Estimates, from a fitted model

# ML-estimated atomic volume [Å³ per atom]; ML-estimated Debye temperature [kelvin]
TlCoP2PtO9 = 12.9, 330
FeH12SeBr2N4O2 = 11.4, 270
Ag2GeH6N2OS = 12.2, 250
K2Fe3SbO8 = 13.9, 420
Cs4Br7 = 42, 100
CoH4C5N2O5 = 11.5, 320
Li6La2SnSe4O20 = 12.7, 400
KSbSO4F2 = 15.8, 230